These calculated values have been blurred a little, so none is exact

Compound & Symmetry & Case & Functional & Remark & Result \\
\hline
germanium & - & As on Ge's site next to P on Ge's site & approximate HSE06 & - & fixed-charge binding energy for As_Ge(+1) + P_Ge(+1) + 2 e⁻ → As_Ge–P_Ge(0) 0.3 eV \\
4H-SiC & P63mc & chlorine atom occupying a carbon site paired with a carbon atom at an interstitial site & approximate HSE06 & Cl_C–C_i(0) has rearranged away from the named sites & energy lowering upon pairing, Cl_C(0) + C_i(0) → Cl_C–C_i(0) 3.82 eV \\
HfSiO4 & I41/amd & substitutional nitrogen on the oxygen sublattice next to a vacancy on the oxygen site & approximate HSE06 & - & binding energy in the neutral charge state 1.69 eV \\
silicon & - & carbon in place of one silicon atom beside boron replacing a silicon atom & approximate HSE06 & - & complex binding energy with E_F at the valence band's top -0.4 eV \\
β-Si3N4 & - & V_Si-O_i pair & approximate HSE06 & v_Si–O_i(-2) can rearrange into a lower defect; v_Si–O_i can rearrange into a lower defect; v_Si can rearrange into a lower defect & stabilization energy of the pair in v_Si(-2) + O_i(0) → v_Si–O_i(-2) 1.71 eV \\
Hf0.5Zr0.5O2 in hafnia's polar orthorhombic form, with Hf and Zr in alternate (001) planes & - & W_Hf substitution next to a V_Hf vacancy & approximate HSE06 & the host may rearrange around W_Hf–v_Hf(+1); W_Hf–v_Hf can rearrange into a lower defect; the host may rearrange around v_Hf(-1); v_Hf can rearrange into a lower defect; a level of W_Hf–v_Hf may be missing & association energy for W_Hf(+2) + v_Hf(-1) → W_Hf–v_Hf(+1) 0.58 eV \\
wurtzite GaN & - & Be on Ga's site next to interstitial H & approximate HSE06 & - & binding energy (positive if they attract) (between neutral defects) 4.78 eV \\
bulk 2H-WS2 & - & Cl occupying one S site and the Cl_S substitutional defect side by side & approximate HSE06 & Cl_S–Cl_S(+2) has its parts in two layers & binding energy of the complex formed via Cl_S(+1) + Cl_S(+1) → Cl_S–Cl_S(+2) -0.39 eV \\
hexagonal La2O3 & - & complex of aluminum at a lanthanum site and a zirconium atom occupying a lanthanum site & approximate HSE06 & - & binding energy for Al_La(0) + Zr_La(+1) → Al_La–Zr_La(+1) 0.48 eV \\
cubic CdTe & - & Ga_Cd-V_Cd complex & approximate HSE06 & - & E_B (neutral) 1.17 eV \\
CaF2 & Fm-3m & complex of a F interstitial and interstitial H & approximate HSE06 & - & complex binding energy for total charge -2 -0.29 eV \\
c-In2O3 & - & Mo_In-Si_In pair & approximate HSE06 & - & binding energy in the neutral charge state 0.33 eV \\
monoclinic HfO2 & P21/c & Ba substituting for Hf next to a Cu atom at an interstitial site & approximate HSE06 & Ba_Hf–Cu_i(+3) may not be converged; the host may rearrange around Ba_Hf–Cu_i(+3); the host may rearrange around Ba_Hf(+1); a lower state of Ba_Hf(+1) may be missing & complex binding energy for total charge +3 -0.4 eV \\
m-ZrO2 & - & one N atom in place of a host O atom and Cl occupying one O site on neighbouring sites & approximate HSE06 & - & binding energy of the complex formed via Cl_O(+1) + N_O(+2) → Cl_O–N_O(+3) 0.3 eV \\
cubic diamond (C) & - & complex of O on the C site and S replacing a C atom & approximate HSE06 & O_C–S_C(0) has rearranged away from the named sites & binding energy (positive if they attract) (Fermi level at mid-gap) 4.72 eV \\
β-Ga2O3 & - & nearest-neighbor pair of a Li_Ga substitution and indium in place of one gallium atom & approximate HSE06 & - & binding energy at E_F = the conduction band's bottom -0.08 eV \\
h-BN & - & N_B-O_N complex & approximate HSE06 & - & reaction energy gain for N_B(0) + O_N(0) → N_B–O_N(0) 4.33 eV \\
zinc-blende GaP & F-43m & O_P substitutional defect and Cd on the Ga sublattice on neighbouring sites & approximate HSE06 & - & binding energy (positive if they attract) (between neutral defects) 2.82 eV \\
wurtzite AlN & - & Zr on the Al site next to Zr on the Al site & approximate HSE06 & - & binding energy for Zr_Al(-1) + Zr_Al(0) → Zr_Al–Zr_Al(-1) 1.42 eV \\
tetragonal SrTiO3 & - & Mg on Ti's site next to Nb on Ti's site & approximate HSE06 & sensitive to the host's soft mode; the perfect host can distort, which the reference lacks; the host may rearrange around Mg_Ti–Nb_Ti(+1); the host may rearrange around Mg_Ti(0) & equilibrium binding energy at the host's own trapped hole's level -0.06 eV \\
wurtzite ZnO & P63mc & In replacing a Zn atom next to Sn on the Zn site & approximate HSE06 & - & binding energy of the pair in charge state +3 -1.14 eV \\
α-Al2O3 & - & Si_Al-H_i pair & approximate HSE06 & - & association energy for Si_Al(0) + H_i(-1) → Si_Al–H_i(-1) 1.98 eV \\
tetragonal GeO2 & - & As_Ge-F_O complex & approximate HSE06 & - & binding energy (positive if they attract) (between neutral defects) 1.71 eV \\
cassiterite (SnO2) & - & substitutional Ga on the Sn sublattice paired with a V_O vacancy & approximate HSE06 & - & binding energy of the pair in charge state +1 1.44 eV \\